# Machine-learning estimates for known or invented materials (not calculations)

| crystal | space group | system | method | remark | result |
|---|---|---|---|---|---|
| cubic TiC(100) on top of trigonal CaZn2P2(0001) | - | - | ML-r2SCAN+rVV10 | this method failed a lab check | work of separation 1.10 J/m² |
| SnTa2O6 | C2/c | Nb on Sn's site | ML-HSE06 hybrid DFT | further charges may be stable | transition level above valence band (+1/0) 2.08 eV |
| Mg3Zr8Ge4Ir12Pd6 | P21 | (11-1)-oriented surface | ML-r2SCAN meta-GGA | - | surface energy 1.94 J/m² |
| CdAl2O4 | Pnma | - | ML-r2SCAN meta-GGA | - | electronic permittivity 3.74 |
| RaNi3FeO8 | C2/m | temperature: 300 K | ML-r2SCAN+U | - | isotopically pure lattice thermal conductivity 13.9 W/(m K) |
| P4/nmm BiOBr(001) on P4132 Nb3Al2C(100) | - | - | ML-r2SCAN+rVV10 | this method failed a lab check | work of separation 0.79 J/m² |
| FrLiCO3 | P21/c | - | ML-r2SCAN meta-GGA | - | mean electron effective mass 0.55 electron masses |
| La10Al15Zn10Cd9Hg6 | Pc | - | ML-r2SCAN meta-GGA | - | formation energy -0.40 eV per atom |
| AgSbCl4 | Pnma | - | ML-r2SCAN meta-GGA | - | predicted band gap 3.08 eV |
| Ca3Pt | Pnma | V_Pt^× center, Pt-rich chemical potentials | ML-r2SCAN meta-GGA | - | formation energy 2.72 eV |
| amorphous Zr63Hf37 oxynitride with 34% N | - | - | ML-r2SCAN+rVV10 | a learned potential made the glass | density 7.20 g/cm³ |
| amorphous 56.2La2O3-34.3Y2O3-9.5ZrO2 (mol%) | - | - | ML-r2SCAN+rVV10 | a learned potential made the glass | formation energy -3.72 eV/atom |
| VTl3Mo2O8 | P63mc | - | ML-r2SCAN meta-GGA | - | shear modulus 16.7 GPa |
| BaSi6 on top of Si(110) | - | - | ML-r2SCAN meta-GGA | - | interface energy 0.45 J/m² |
| Zn3Fe2SiS8 | Aem2 | (010) surface | ML-r2SCAN meta-GGA | - | ionization potential 6.19 eV |
| ZrNi on top of Si(110), with segregated Er | - | - | ML-r2SCAN meta-GGA | - | interface energy -0.52 J/m² |